crystal & symmetry & theory & remark & result \\
\hline
BaSc2TeSe3 & Cmcm & ML-DFT (r2SCAN) & - & bulk modulus K 51 GPa \\
In0.75Al0.1875Ga0.0625As/InAs0.875Sb0.125 on GaSb(001) & - & ML-HSE06 + spin-orbit coupling & this method failed a lab check & conduction band offset ΔEc (positive if lower in the first layer) -0.2 eV \\
1L-phosphorene on a ZrN(100) electrode & - & ML-r2SCAN+rVV10 with HSE06 band edges & this method failed a lab check & n-type Schottky barrier height 0.1 eV \\
amorphous Si₁₈.₁Al₈P₅.₆Ca₃.₁O₆₅.₂ & - & ML-r2SCAN+rVV10 & a learned potential made the glass & mass density 2.4 g/cm3 \\